Ba2SrLi2SiS6 [#16] / ML-r²SCAN / optical dielectric constant calculated with r2SCAN: 4.41
FeTa2O6 [P-4m2] / ML-r2SCAN+U and HSE06 / ε_inf: 4.83
LaP3O9·3H2O [#174] / ML-HSE / ε_inf: 2.44
B5O3N3 [Pmm2] / ML-HSE / ε_inf: 3.01
Cs2LiAsO4 [#36] / ML-HSE / ε_inf: 2.66
La5InTe8 [#82] / ML-r2SCAN and r2SCAN+rVV10 / ε_inf: 11.7
CsRbNaBi [#164] / ML-HSE / ε_inf: 7.00
Mn2Sn7Ge7N24 [#1] / ML-r²SCAN / ε_inf: 7.12
RhGeTe [P21/c] / ML-r²SCAN / ε_inf: 23.0
Na5GaS4 [P21/m] / ML-r²SCAN / optical dielectric constant calculated with r2SCAN: 3.60
PbSeO3 [P21/m] / ML-HSE / ε_inf: 4.23
Na8BaPb3I16 [#12] / ML-r²SCAN / optical dielectric constant calculated with r2SCAN: 4.01
K3PtH5 [#1] / ML-r²SCAN / ε_inf: 3.02
BaNa2SiSeS3 [#160] / ML-HSE / ε_inf: 4.07
CdBeS2 [#215] / ML-r²SCAN / optical dielectric constant calculated with r2SCAN: 5.35
LiAsF6 (lithium hexafluoroarsenate) [#148] / ML-r²SCAN / ε_inf: 2.00
Ba8Nb6Cu19O43 [#2] / ML-HSE / ε_inf: 5.08
Pb2MnO4 [P42/mbc] / ML-r2SCANh / ε_inf: 5.54
Ba2GaS5Cl6 [#58] / ML-r²SCAN / optical dielectric constant calculated with r2SCAN: 3.53
YCuO3 [#57] / ML-HSE06, on the structure from r2SCAN / optical dielectric constant ε_∞ calculated with HSE06: 5.35
GaTiF6 [#2] / ML-HSE / ε_inf: 2.22
LuRh3O6 [#5] / ML-r²SCAN / ε_inf: 8.9
K2Cr3Br2F6 [P21/c] / ML-HSE / ε_inf: 2.60
InGa3Si3C6N8 [#25] / ML-r2SCANh / ε_inf: 4.62
Ra3Y4O9 [R-3c] / ML-r²SCAN / optical dielectric constant calculated with r2SCAN: 4.05
FrNH2SO3 [#57] / ML-r²SCAN / ε_inf: 2.41
Ra4CaNi4F18 [#5] / ML-r2SCAN+U and HSE06 / ε_inf: 2.41
Cu3NbO4 [#62] / ML-r²SCAN / ε_inf: 6.42
TeAg2 [C2] / ML-r2SCAN and r2SCAN+rVV10 / ε_inf: 12.8
C5F4O4 [#173] / ML-HSE / ε_inf: 2.23
NdAlO3 (neodymium aluminate) [#221] / ML-HSE / ε_inf: 4.20
Bi2CoTiO6 [#6] / ML-HSE / ε_inf: 5.47